rhombohedral CsNbBr$_{6}$ (cesium hexabromoniobate(V)) (R$\bar{3}$), (21$\bar{3}$1) surface | ML-r²SCAN+rVV10 | surface formation energy 0.21 J m⁻²